Estimates, from a fitted model

compound | ML-estimated volume per atom [Å³ per atom]
Be5K8B6O18 | 12.9
TiBC5Cl2O5 | 17.9
BeSi2Ni2 | 11.4
GeH6Se5NCl3 | 19.0
Te2Pt3Pb2 | 23
In4MgDy | 24
SnGdRbSe3S | 30
TiH6C2SeNO5 (P21/c) | 9.8